Estimates, from a fitted model

Panel (b): Ge<sub>4</sub>H<sub>8</sub>N<sub>2</sub>O, room-temperature ML-estimated volume per atom V₀ 12.91 Å³/atom.